1. Ta4W3Mo4 (C2/m): ML-r2SCAN predicted energy gap 0.0 eV